Wherever a method is named below, the value is a machine-learned estimate of what it would give, not a calculation or measurement. Some random noise has been added.

With the surrogate HSE functional, the interstitial trapping energy (energy before capture minus energy after, neutral charge states throughout) for the complex formed when Zn at an interstitial site joins the SiV cluster in germanium works out to 5.1 eV.
The segregation energy (dopant energy at the best interface site minus that inside the semiconductor) for the Sb_Ge substitutional defect at the interface that Ge (111) forms with Sn (remark: an idealized interface), according to surrogate r²SCAN, is -1.31 eV.
The surrogate r²SCAN number for the relaxed adhesion energy (work per area to split the interface, minimized over which surface keeps the impurity) of the Ba (110)/VC (110) (rock salt type) junction incorporating H at a dose of 3.7e14 cm^-2 (remark: not checked against measurements) is 1.98 J/m².
Using surrogate r²SCAN, we find that the relaxed interfacial work of separation for La2SiO5 (100) (X1 oxyorthosilicate type) coated with Pb (111), with 5.7e14 C atoms per square centimetre at the boundary (remark: not checked against measurements) is about 0.06 J/m².
System: the Cr-Nb pair (Cr_Ge–Nbᵢ) in diamond-cubic Ge (No. 227); functional: surrogate HSE; complex binding energy (isolated defects minus complex) for neutral defects: about 2.72 eV.
At the surrogate r²SCAN level, the work of separation after relaxation for Bi (0001)/MoO2 (-101) (tugarinovite type) with 1.62 ML of S between film and substrate (remark: not checked against measurements) is 0.03 J/m².
Entry for an interstitial Pd atom where Ru meets Ge (001) (remark: an idealized interface): surrogate r²SCAN best-site segregation energy = -1.71 eV.
For reference, the surrogate HSE binding energy (neutral pair from neutral constituents, energy released on pairing) for the complex formed by Pd in an interstitial position and a Si vacancy defect in sinoite (Si2N2O) is about 7.5 eV.
Based on surrogate r²SCAN, the relaxed work of separation for Nb (110) on SrO-terminated SrTiO3 (001) (cubic perovskite type) with B impurities at 1.1e15 cm⁻² between them (remark: not checked against measurements) is estimated at about 1.5 J/m².
Using surrogate r²SCAN, we find that the bulk-to-interface transfer energy (dopant energy at the best interface site minus that in the semiconductor) for Sb on the Si sublattice at the plane of contact between TaB2 and Si (110) (remark: an idealized interface) is -1.2 eV.
Note on Be at a site normally held by Si at the interface between LaSi2 and SiGe (110) (remark: an idealized interface): interfacial segregation energy with surrogate r²SCAN is about -0.9 eV.
